# A fitted model's guesses for known or invented materials (not first-principles results)

At the ML-DFT (r2SCAN) level, Na2CdSiO4 (space group I-42m) shows a r2SCAN electronic dielectric constant of 2.87.
At the ML-hybrid DFT (HSE06) level, the magnesium oxide MgO2 (space group #12) shows an electronic contribution to the dielectric constant of 2.73.
According to ML-hybrid DFT (HSE06), the lithium nickel gallium fluoride Li2NiGaF7 (space group #74) has an electronic contribution to the dielectric constant of 2.08.
According to ML-r2SCAN+U and HSE06, Cs2SrP2O7 (space group C2/c) has an electronic contribution to the dielectric constant of 2.52.
At the ML-HSE06, on the structure from r2SCAN level, PdSeO3 (space group #11) shows a high-frequency dielectric constant (HSE06) of 4.04.
At the ML-DFT (r2SCAN) level, Li3GeF7 (space group #8) shows an electronic contribution to the dielectric constant of 1.95.
According to ML-hybrid DFT (HSE06), Sr2Ca2Si3Ge3O16 (space group Pnma) has an electronic contribution to the dielectric constant of 2.79.
According to ML-hybrid DFT (HSE06), Al5P3Te3 (space group #173) has an electronic contribution to the dielectric constant of 7.57.
According to ML-DFT (r2SCAN), TeMgS2 (space group #33) has an electronic contribution to the dielectric constant of 7.10.
At the ML-DFT (r2SCAN) level, the lithium titanium sulfide Li2TiS3 (space group #15) shows an electronic contribution to the dielectric constant of 9.1.
According to ML-r2SCAN and HSE06, MgFe3CuRh3F22 (space group #7) has an electronic contribution to the dielectric constant of 2.75.
At the ML-r2SCAN and r2SCAN+rVV10 level, InGaCu2Bi4O10 (space group #9) shows an electronic contribution to the dielectric constant of 6.14.